Surrogate-model predictions

| Crystal | Method | Remark | Work of separation (WoS) [J m-2] |
|---|---|---|---|
| P42/mnm MoO2(001) deposited on P21/m NbSe3(001) | ML-predicted r2SCAN+rVV10 | - | 1.07 |
| Cmcm YSi(010) deposited on Fm-3m CaF2(110) | ML-predicted r2SCAN+rVV10 | this method failed a lab check: work of separation | 1.1 |